Surrogate-model predictions for possibly hypothetical materials (not simulated directly)

[ML-r²SCAN+rVV10] orthorhombic HfF₄ (hafnium tetrafluoride) (Ccce, orthorhombic): formation energy with SOC = -3.8 eV per atom